Output of a DFT surrogate for known or invented materials:

Ba₂Sr(BO₃)₂ (space group C2/m) was studied in ML-r2SCAN + spin-orbit coupling, where its spin-splitting energy ΔE (CB) equals 0.0 meV.
Within ML-r2SCAN + spin-orbit coupling, Na₂SnAsH (space group P2₁/m) is found to have a spin-splitting energy ΔE (CB) of 0.0 meV.
Within ML-r2SCAN + spin-orbit coupling, C₆H₁₀Cl₆N₄Sr (space group P2₁/c) is found to have a spin-splitting energy ΔE (CB) of 0.0 meV.
LiZnGaS₃ (space group Cm) was studied in ML-r2SCAN + spin-orbit coupling, where its spin-splitting energy ΔE (CB) equals 0.0 meV.
Within ML-r2SCAN + spin-orbit coupling, Li6Cd3(ScO3)4 (space group P-1) is found to have a spin-splitting energy ΔE (CB) of 0.0 meV.
SrBiAgSe₂S (space group Cmcm) was studied in ML-r2SCAN + spin-orbit coupling, where its spin-splitting energy ΔE (CB) equals 0.0 meV.
Within ML-r2SCAN + spin-orbit coupling, pyrite-type ZnF₂ is found to have a spin-splitting energy ΔE (CB) of 0.0 meV.
Within ML-r2SCAN + spin-orbit coupling, SeF₄ (space group I4/mmm) is found to have a spin-splitting energy ΔE (CB) of 0.0 meV.